Crystal, Functional, Remark, ΔEf [eV/atom]
glassy Ge0.48S0.45Si0.07, ML-r2SCAN+rVV10, a learned potential made the glass, -0.19